Rough figures, taken from calculations and perturbed at random.

According to approximate r2SCAN, the lowest energy found relative to the nearest-neighbour configuration for defects 4.49 Å apart in charge state -4 for barium incorporated on the hafnium sublattice complexed with carbon incorporated on the oxygen sublattice in monoclinic hafnium dioxide equals -0.60 eV.
The lowest energy found relative to the nearest-neighbour configuration for defects 4.52 Å apart in charge state +1 obtained with approximate r2SCAN for the nitrogen–vacancy pair in silicon-I is about 1.75 eV.
The approximate r2SCAN value of the lowest energy found relative to the nearest-neighbour configuration for defects 5.45 Å apart in charge state 0 for boron at a substitutional site complexed with bismuth at a substitutional site in silicon-I is about 0.35 eV.
Modelling F on O's site next to Ga on Hf's site in HfZrO4 (Pc, an ordered alloy) with approximate r2SCAN, one finds that the lowest energy found relative to the nearest-neighbour configuration for defects 4.74 Å apart in charge state 0 is 0.23 eV.
Q: What is the approximate r2SCAN lowest energy found relative to the nearest-neighbour configuration for defects 3.74 Å apart in charge state +2 for magnesium incorporated on the gallium sublattice complexed with a nitrogen vacancy in wurtzite gallium(III) nitride (P63mc, no. 186)? A: about 0.3 eV.
